Surrogate-model predictions for real and hypothetical materials (not calculations).

ML-r2SCAN run on Sc3MgCo4 (P4/mmm), (101) surface finished: electron work function = 3.5 eV
ML-r2SCAN run on Mn₃Te₂As₅(110) surface (Pnnm) finished: electron work function = 4.9 eV
ML-r2SCAN run on Zn₂AgCa₈(100) surface (P2/m) finished: electron work function = 2.8 eV
ML-r2SCAN+rVV10 run on CrTiB(131) surface (Cmcm) finished: electron work function = 4.0 eV